ZnTl2O4 (zinc thallium oxide) (space group P2/m); ML-r2SCAN meta-GGA; enthalpy of formation -1.0 eV per atom